These calculated values have been blurred a little, so none is exact

w-aluminium nitride, vacancy–gallium complex (V_{N}–Ga_{Al}) / approximate HSE06 / binding energy (neutral defects, positive if bound) 0.53 eV
monoclinic HfO2 (space group P21/c), Ta on Hf's site next to interstitial N / approximate HSE06 (remark: Ta_Hf–N_i can rearrange into a lower defect; N_i can rearrange into a lower defect) / binding energy (Ta_{Hf}^{+} + N_{i}^{-} ⇌ (Ta_{Hf}–N_{i})^{0}, positive if bound) 0.43 eV
wurtzite gallium mononitride (space group P63mc), vacancy–magnesium complex (V_{Ga}–Mg_{Ga}) / approximate HSE06 (remark: Mg_Ga–v_Ga(-4) may not be converged; Mg_Ga–v_Ga can rearrange into a lower defect) / binding energy (Mg_{Ga}^{-} + V_{Ga}^{3-} ⇌ (Mg_{Ga}–V_{Ga})^{4-}, positive if bound) -1.83 eV
monoclinic zirconium(IV) oxide, fluorine–aluminum complex (F_{i}–Al_{Zr}) / approximate HSE06 (remark: Al_Zr–F_i can rearrange into a lower defect; F_i can rearrange into a lower defect) / binding energy (E_F = E_v + E_g/2, positive if bound) -0.19 eV
monoclinic gallium sesquioxide, oxygen–zirconium complex (O_{i}–Zr_{Ga}) / approximate HSE06 / E(2+/+) - E_VBM 0.39 eV
4H-carborundum, carbon–phosphorus complex (C_{i}–P_{Si}) / approximate HSE06 / binding energy (neutral defects, positive if bound) 2.14 eV
alpha-Al2O3 (space group R-3c), C on Al's site next to Ti on Al's site / approximate HSE06 (remark: C_Al–Ti_Al(-1) has rearranged away from the named sites; C_Al–Ti_Al(-3) has rearranged away from the named sites) / E(−/3−) - E_VBM 5.89 eV
cubic gallium monoarsenide, hydrogen–beryllium complex (H_{i}–Be_{Ga}) / approximate HSE06 / binding energy (n-type limit, E_F = E_c, positive if bound) -0.25 eV
alpha-quartz SiO2 (space group P3221), Mg on Si's site next to S on O's site / approximate HSE06 / acceptor ionization energy (0/−) 4.07 eV